Output of a DFT surrogate for known or invented materials

amorphous 54.9La₂O₃–22.1Al₂O₃–23SiO₂ (mol%) / ML-DFT-r2SCAN (remark: a learned potential made the glass) / formation energy: -3.46 eV/atom
amorphous 59.5MgO–19Al₂O₃–21.4SiO₂ (mol%) / ML-DFT-r2SCAN (remark: a learned potential made the glass) / formation energy: -2.97 eV/atom
amorphous 52.9SiO₂–25.7Y₂O₃–21.3Al₂O₃ (mol%) / ML-DFT-r2SCAN (remark: a learned potential made the glass) / formation energy: -3.30 eV/atom
a-Ge₂₇As₁₁Te₄₄Se₁₈ / ML-r²SCAN+D3 (remark: a learned potential made the glass) / formation energy: 0.01 eV/atom
a-Ta₀.₄₆Si₀.₃₄Al₀.₂O₁.₁₇₈N₀.₆₃₄ / ML-DFT-r2SCAN (remark: a learned potential made the glass) / formation energy: -2.20 eV/atom
amorphous Ge57As15Te28 / ML-r²SCAN+D3 (remark: a learned potential made the glass) / formation energy: 0.06 eV/atom
a-As₄₂Si₉Se₄₉ / ML-r²SCAN+D3 (remark: a learned potential made the glass) / formation energy: -0.09 eV/atom
amorphous Si75Ta25 oxynitride with 40% N / ML-DFT-r2SCAN (remark: a learned potential made the glass) / formation energy: -2.06 eV/atom